Machine-learning estimates for materials that may not exist.

Task: estimate the ML-DFT (r2SCAN) result for the (001) surface of calcium magnesium tantalum nitride CaMgTaN3 (space group P2_1/m).
Answer: ionisation energy 4.0 eV

Task: estimate the ML-r2SCAN+rVV10 result for amorphous Si92Ba8 oxynitride with 14% N (remark: a learned potential made the glass).
Answer: density (d) 2.7 g cm⁻³

Q: What does ML-r2SCAN+rVV10 give for 75Al2O3-25Ta2O5 glass (mol%) (remark: a learned potential made the glass)?
A: The per-atom formation energy is -3.2 eV/atom.

Q: What does ML-hybrid DFT (HSE06) give for Sr2TiSiO6 (space group P-1)?
A: The predicted energy gap is 4.1 eV.